Surrogate-model predictions

With estimated r2SCAN+rVV10, we obtain for a nickel germanide (101)/KYS2 (10-14) junction (remark: this method failed a lab check: work of separation) a work of separation of 1.08 J/m².
Calculations on a Mo2GaC (10-12)/osmium (10-10) junction with estimated r2SCAN+rVV10 yield a work of separation of 4.29 J/m².
Calculations on a bcc tungsten (110)/potassium magnesium hydride (110) junction with estimated r2SCAN+rVV10 (remark: this method failed a lab check: work of separation) yield a work of separation of 1.96 J/m².
Calculations on Fm-3m PbSe(100) on Fm-3m ZrO2(111) with estimated r2SCAN+rVV10 yield a work of separation of 0.49 J/m².